Estimates, from a fitted model

Columns: ML-estimated band gap [eV]; ML-estimated enthalpy of formation from the elements [eV/atom]
KCuAl2Te3.92Se0.08, 1.68 -0.71
Ag₅KTe₃, 0.60 -0.33
Ca₂O₆PSm, 5.92 -3.42
GeBi11.64Sb0.36O20, 3.20 -1.35
Nd3Ge2IS8, 2.47 -1.51
Cs₇Fe₃.₂Ba₀.₈Te₈, 1.45 -0.98
AgMg1.6Hg0.4AlTe4, 1.87 -0.64
ordered In₄Te₁.₅Se₇.₅, 1.56 -0.47
Lu₀.₈₅Pr₀.₁₅VO₄ (I4₁/amd), 3.65 -3.14
SrNaPS4 (Pna21), 3.77 -1.30
Rb₃Y₀.₉₉Ce₀.₀₁P₂O₈, 7.37 -2.93
Dy₂K₂Sb₂Se₉, 1.40 -1.11
K₂O₇Sb₂Sr, 3.42 -2.14
Cu₃F₁₂Na₂Sn, 4.09 -2.37
Rb₃La₀.₉₉Ce₀.₀₁P₂O₈, 7.41 -2.91
Cs₂LiY₀.₉₆Dy₀.₀₄Cl₆, 7.46 -2.51
Tl2Ag2SnS4, 1.89 -0.35
NaNbO₇Te₂, 3.54 -1.84
Ag₃ScSe₃, 0.86 -0.74
AsKO₄Pb, 3.90 -1.67
Ag₂Fe₃I₂₃Te₃, 1.53 -0.21
Pr₀.₀₈Nd₁.₉₂Ru₂O₇ (Fd3̄m), 0.32 -2.44
In₀.₂Al₀.₈I₃, 3.07 -0.79
As₄In₄SZn, 0.76 -0.40
ClNb3(SeO6)2, 3.32 -1.96
NaNb₀.₀₁Ru₀.₉₉O₂, 0.54 -1.41
K₁.₅₆Ni₀.₉₇Ge₇.₀₃O₁₆ (I4/m), 3.86 -1.95
H₁₂S₂₅Sc₄Se₇Si, 2.37 -0.52
HfBr₄ (hafnium tetrabromide), 4.01 -1.58
Ag₂GaInO₄, 2.25 -1.36
GeMgSe₄Sn, 1.46 -0.66
AgSe₈Y₅ (Fd3̄m), 1.81 -1.87